Properties predicted by machine learning for materials that may not exist.

With ML-r²SCAN, we obtain for Sr2Zn2O2TeS [P3m1] a maximum e_33 over all directions of 0.5 C/m². Calculations on HoPdZn [Pnma] with ML-r²SCAN yield a transverse speed of sound of 1.6 km/s.